{"formula": "P-3m1 TiS2(0001) covered by Fd-3m Ge(100)", "xc": "ML-r²SCAN+rVV10 with HSE06 band edges", "valence offset (film less substrate) [eV]": 0.2}